Compound; Symmetry; Method; Bulk modulus [GPa]
BiPtRuIrO6; Cccm; ML-r2SCAN; 215